Estimates, from a fitted model

Columns: ML-estimated formation enthalpy [eV/atom]; ML-estimated Debye characteristic temperature [kelvin]; ML-estimated melting point [kelvins]; ML-estimated coefficient of linear thermal expansion [10⁻⁶ K⁻¹]
Ta5Ge3 = -0.40 350 2445 8
Ta0.44Zr0.56Co2 = -0.31 370 1754 10
Br3CdK = -1.48 150 703 30
Zn3Sn6GeSe13 = -0.51 190 921 14
Cs2AgErCl6 = -2.19 170 961 26
Li4Fe3Ge3BrO12 = -1.96 440 1335 9
Pd3Ge = -0.49 300 1407 14
GaCo3 = -0.17 370 1369 13
S3CNi = -0.22 310 986 15
CoPb3 = 0.09 140 722 20
Ni0.26Zn0.74Te = -0.43 210 1156 12
CsBrCl2 (cesium bromodichloride) = -1.27 110 446 49
SmBrF6 = -2.45 200 563 27
LaB3 (Cmcm, orthorhombic) = -0.56 610 2716 7.2
Pbam Na2Mo7O22 = -1.98 370 1028 16
Ba3Li6Ga3N7 = -0.70 410 1273 14
Li3K9Gd3B7O21 = -2.73 390 1419 17
AgY4F13 = -4.01 390 1266 15
BiNO4 = -0.66 240 763 22
Ti0.47Sn0.53PbO3 = -2.03 310 1523 9
P42nm Mg(HoH4)2 = -0.52 470 1194 13
Ba3Sc2O6 = -3.41 360 1915 13
FeH2S2 = -0.36 290 804 16
KCu3Se2 = -0.54 210 1099 30